Estimates for ideal, clean interfaces

Q: What does estimated r2SCAN+rVV10 give for Pm-3m HoRh(100) on P4/mmm MnAl(001)?
A: The interfacial work of separation is 4.1 J/m^2.

Task: estimate the estimated r2SCAN+rVV10 result for β-K₂SO₄(001) on a cubic Cu₃TaS₄(110) substrate.
Answer: interfacial work of separation 0.69 J/m^2

Q: What does estimated r2SCAN+rVV10 give for tetragonal Sr₄As₂O(001) on a cubic BeS(100) substrate?
A: The interfacial work of separation is 1.88 J/m^2.

Task: estimate the estimated r2SCAN+rVV10 result for bcc Li(110) on a tetragonal GeO₂(100) substrate (remark: this method failed a lab check: work of separation).
Answer: interfacial work of separation 1.7 J/m^2